Estimated by a model fitted to DFT

With estimated HSE06, we obtain for W occupying one Hf site immediately neighbouring Cu on the Hf sublattice in monoclinic HfO2 a pair binding energy at total charge +2 of 0.4 eV.